Estimated by a model fitted to DFT

Compound & Case & Theory & Binding energy for E_F pinned at the valence band's top [eV] \\
\hline
diamond & interstitial Fe next to interstitial Fe & estimated HSE06 & -1.2 \\